1. AlGaN2(10-10)–CrB interface: ML-r2SCAN with HSE06 band edges (remark: this method failed a lab check) p-type SBH 2.54 eV